Surrogate-model predictions

1. I4/mcm pentatungsten trisilicide (101) on a Fm-3m rubidium selenide (111) substrate: ML-estimated r2SCAN+rVV10 (remark: this method failed a lab check: work of separation) W_sep 0.94 J/m2